Estimated by a model fitted to DFT

With estimated r2SCAN+rVV10, we obtain for Cmcm YGe3(001) on Fd-3m Ge(111) (remark: this method failed a lab check: work of separation) a work of separation W_sep of 2 J/m².

With estimated r2SCAN+rVV10, we obtain for NaBiO₃(0001) covered by SrTl(100) (remark: this method failed a lab check: work of separation) a work of separation W_sep of 4 J/m².

With estimated r2SCAN+rVV10, we obtain for ZnAl₂O₄(111) covered by La₂Pd₂O₅(110) a work of separation W_sep of 3 J/m².

With estimated r2SCAN+rVV10, we obtain for Pm-3m HfIr3(111) on Pm-3m YbPd(111) a work of separation W_sep of 3.2 J/m².

With estimated r2SCAN+rVV10, we obtain for LaTaO₄(001) covered by IrO₂(100) (remark: this method failed a lab check: work of separation) a work of separation W_sep of 1.6 J/m².

With estimated r2SCAN+rVV10, we obtain for Pnnm Ti2Se(110) on P-3m1 PtTe2(0001) a work of separation W_sep of 2 J/m².

Calculations on P63mc KSnAs(10-10) on I4/mmm Ba2ZrO4(001) with estimated r2SCAN+rVV10 yield a work of separation W_sep of 0.7 J/m².

Calculations on TiTc(110) covered by ScSe(100) with estimated r2SCAN+rVV10 yield a work of separation W_sep of 2.2 J/m².

Calculations on Na(110) covered by HoRh(110) with estimated r2SCAN+rVV10 yield a work of separation W_sep of 1.1 J/m².

Calculations on Au(100) covered by MoC(101̄1) with estimated r2SCAN+rVV10 yield a work of separation W_sep of 2.9 J/m².

With estimated r2SCAN+rVV10, we obtain for Bi₁₂SiO₂₀(110) covered by NiAs(101̄0) (remark: this method failed a lab check: work of separation) a work of separation W_sep of 0.7 J/m².

Calculations on CaF₂(111) covered by Ho(101̄1) with estimated r2SCAN+rVV10 (remark: this method failed a lab check: work of separation) yield a work of separation W_sep of 0.8 J/m².

Calculations on Pm-3m ScPt(110) on P42/mnm MgH2(110) with estimated r2SCAN+rVV10 (remark: this method failed a lab check: work of separation) yield a work of separation W_sep of 1.5 J/m².

Calculations on rhombohedral Al₂O₃(0001) covered by CaCd₂P₂(0001) with estimated r2SCAN+rVV10 yield a work of separation W_sep of 1.2 J/m².

Calculations on Au(100) covered by MnIr(112) with estimated r2SCAN+rVV10 yield a work of separation W_sep of 3.2 J/m².

Calculations on Ti(101̄0) covered by CoGe(110) with estimated r2SCAN+rVV10 yield a work of separation W_sep of 4.7 J/m².